Crystal, Symmetry, Theory, Shear modulus [GPa]
Ga₇LuSi₈O₂₈, "P1, No. 1", ML-r2SCAN, 69